Machine-learning estimates, not calculations

crystal; symmetry; system; method; remark; result
quartz-type GeO2; -; nearest-neighbour configuration of one Sn atom in place of a host Ge atom and one Fe atom in place of a host Ge atom; estimated HSE06; shallow levels aren't counted; transition level below conduction band (+1/0) 4.31 eV
C-type Sc2O3; -; Lu_Sc-H_i pair; surrogate HSE06; shallow levels aren't counted; ε(+1/-1) measured down from the conduction band edge 1.95 eV
β-Ga2O3; -; interstitial Ni beside Cu replacing a Ga atom; ML-HSE06; shallow levels aren't counted; CBM-referenced depth of ε(-1/-2) 0.05 eV
bixbyite Y2O3; -; Sr on Y's site next to interstitial Li; surrogate HSE06; shallow levels aren't counted; +1/0 level below the conduction band minimum 5.33 eV
BN; F-43m; Ni interstitial and the Ni_i defect side by side; surrogate HSE06; shallow levels aren't counted; charge transition level (+2/+1) below the conduction band minimum 3.73 eV
θ-Al2O3; -; Li on Al's site next to a vacancy of O; ML-estimated HSE06; shallow levels aren't counted; charge transition level (0/-2) below the conduction band minimum 1.84 eV
Hf0.5Zr0.5O2 in hafnia's polar orthorhombic form, with Hf and Zr in alternate (001) planes; -; 1NN complex of a single P atom replacing Zr with the H interstitial; ML-estimated HSE06; shallow levels aren't counted; charge transition level (+2/0) below the conduction band minimum 2.17 eV
C; Fd-3m; In substituting for C and the Al-on-C substitution on neighbouring sites; estimated HSE06; shallow levels aren't counted; depth of the -1/-2 level below the CBM 0.49 eV
wurtzite GaN; P63mc; complex of Cl replacing a N atom and S in place of one N atom; estimated HSE06; shallow levels aren't counted; ε(+3/+1) measured down from the conduction band edge 0.58 eV
c-In2O3; -; substitutional Si on the O sublattice beside a Si atom occupying an In site; ML-predicted HSE06; shallow levels aren't counted; transition level below conduction band (+3/+1) 0.55 eV
monoclinic HfO2; -; H_i-Ni_i complex; surrogate HSE06; shallow levels aren't counted; charge transition level (+2/+1) below the conduction band minimum 2.82 eV
α-quartz SiO2; -; Li on Si's site next to P on Si's site; estimated HSE06; shallow levels aren't counted; transition level below conduction band (+1/0) 6.38 eV
3C-SiC; -; Ag on Si's site next to N on C's site; ML-estimated HSE06; shallow levels aren't counted; transition level below conduction band (0/-1) 1.29 eV
germanium; -; S on Ge's site next to interstitial Fe; estimated HSE06; shallow levels aren't counted; E_C − ε(+1/0) 0.24 eV
zinc-blende GaAs; -; S_As substitutional defect adjacent to an extra Be atom between lattice sites; surrogate HSE06; shallow levels aren't counted; +3/+1 transition level relative to the CBM (downward) 0.95 eV
MgO; Fm-3m; Hf on Mg's site next to Te on O's site; ML-HSE06; shallow levels aren't counted; E_C − ε(+3/+2) 5.87 eV
cuprite Cu2O; -; C on O's site next to Mg on Cu's site; estimated HSE06; shallow levels aren't counted; CBM-referenced depth of ε(0/-1) 0.67 eV
silicon; -; S_Si-Cr_i pair; estimated HSE06; shallow levels aren't counted; depth of the +2/+1 level below the CBM 1.04 eV
zinc-blende GaP; -; Cd substituting for Ga immediately neighbouring the Mn interstitial; estimated HSE06; shallow levels aren't counted; transition level below conduction band (0/-1) 0.52 eV
litharge-type SnO; -; Mn_Sn-Mo_Sn pair; ML-HSE06; shallow levels aren't counted; +2/+1 thermodynamic level below the CBM 0.55 eV
wurtzite AlN; -; single P atom replacing Al adjacent to the Y_Al substitutional defect; ML-HSE06; shallow levels aren't counted; energy of the +2/0 transition below the conduction band bottom 1.81 eV
In0.5Ga0.5As, with In and Ga in alternate (001) planes (the real alloy is mostly random); -; first-neighbour pair formed by the Ga vacancy and the Y_Ga substitutional defect; ML-HSE06; shallow levels aren't counted; transition level below conduction band (-2/-3) 0.02 eV
rutile TiO2; -; N_i defect as a nearest neighbour of S occupying one O site; ML-estimated HSE06; shallow levels aren't counted; +7/+5 level below the conduction band minimum 2.38 eV